Q: What does ML-r²SCAN+rVV10 give for a (011̄5)-oriented surface of rhombohedral Ti₂SiSe₂ (space group R3̄m)?
A: The surface energy γ is 0.56 J/m2.

Q: What does ML-r²SCAN+rVV10 give for a (122̄)-oriented surface of monoclinic PtSnCO₆ (space group P2₁)?
A: The surface energy γ is 1.27 J/m2.

Task: estimate the ML-r2SCAN meta-GGA result for the (010) surface of Hf5Zr16Cd3C9O5 (space group Pm).
Answer: surface energy γ 1.72 J/m2

Task: estimate the ML-r2SCAN meta-GGA result for a (021)-oriented surface of orthorhombic CsHgBi (space group Cmcm).
Answer: surface energy γ 0.17 J/m2

Task: estimate the ML-r2SCAN meta-GGA result for a (111)-oriented surface of monoclinic Li₅Ho₆CuO₁₂ (space group P2₁/m).
Answer: surface energy γ 1.03 J/m2

Q: What does ML-r²SCAN+rVV10 give for the (110) surface of Li2ZnGeTe4 (space group I-4)?
A: The surface energy γ is 0.47 J/m2.

Task: estimate the ML-r2SCAN meta-GGA result for a (011)-oriented surface of orthorhombic Y₆Zn₂Ga (space group Immm).
Answer: surface energy γ 1.16 J/m2

Task: estimate the ML-r2SCAN meta-GGA result for a (001)-oriented surface of tetragonal FeNbO₂F (space group P4/mmm).
Answer: surface energy γ 0.60 J/m2

Task: estimate the ML-r2SCAN meta-GGA result for a (11̄0)-oriented surface of triclinic Li₄PaSe₄ (space group P1).
Answer: surface energy γ 0.39 J/m2

Q: What does ML-DFT-LDA give for a (101)-oriented surface of tetragonal Nb₂RhCoIn₂ (space group P4₂/nnm)?
A: The surface energy γ is 1.86 J/m2.

Task: estimate the ML-r2SCAN meta-GGA result for a (010)-oriented surface of triclinic Ta₂Al₂MoWO₁₄ (space group P1̄).
Answer: surface energy γ 0.70 J/m2

Q: What does ML-r2SCAN meta-GGA give for a (112)-oriented surface of tetragonal LiPt₄Al₃ (space group I4/mmm)?
A: The surface energy γ is 1.68 J/m2.

Q: What does ML-r2SCAN meta-GGA give for the (011) surface of C10H12N4OS (space group P-1)?
A: The surface energy γ is 0.07 J/m2.

Task: estimate the ML-r2SCAN meta-GGA result for the (10-14) surface of KSnF3 (space group R3c).
Answer: surface energy γ 0.22 J/m2

Task: estimate the ML-r2SCAN meta-GGA result for the (031) surface of ScRhSi2 (space group Pnma).
Answer: surface energy γ 1.73 J/m2

Task: estimate the ML-r2SCAN meta-GGA result for a (111̄)-oriented surface of monoclinic CsMnO₂ (space group C2/c).
Answer: surface energy γ 0.29 J/m2

Task: estimate the ML-r2SCAN meta-GGA result for a (123̄2)-oriented surface of rhombohedral Pb₃HgMn₄O₁₄ (space group R3̄m).
Answer: surface energy γ 0.95 J/m2

Task: estimate the ML-r2SCAN meta-GGA result for a (101̄3)-oriented surface of hexagonal PtRe₂N₂ (space group P6₃/mmc).
Answer: surface energy γ 2.58 J/m2

Q: What does ML-r2SCAN meta-GGA give for a (120)-oriented surface of orthorhombic Ir₂O (space group Imma)?
A: The surface energy γ is 1.36 J/m2.

Task: estimate the ML-r2SCAN meta-GGA result for the (010) surface of CaMg15Cd8S8Se16 (space group P1).
Answer: surface energy γ 0.48 J/m2

Q: What does ML-r2SCAN meta-GGA give for a (111)-oriented surface of orthorhombic RbPO₃ (rubidium metaphosphate) (space group Amm2)?
A: The surface energy γ is 0.32 J/m2.

Task: estimate the ML-r2SCAN meta-GGA result for the (0001) surface of La5Si3O13 (space group P63/m).
Answer: surface energy γ 0.77 J/m2

Q: What does ML-r2SCAN meta-GGA give for a (010)-oriented surface of monoclinic Ta₆Sb₂NO₃ (space group Pc)?
A: The surface energy γ is 1.04 J/m2.

Q: What does ML-r2SCAN meta-GGA give for a (101̄1)-oriented surface of rhombohedral BaPt₃ (space group R3̄m)?
A: The surface energy γ is 1.16 J/m2.